Likewise, PbBi1.8Sb0.2Te4 (R-3m) possesses an ML-estimated work function Φ of 5.36 eV.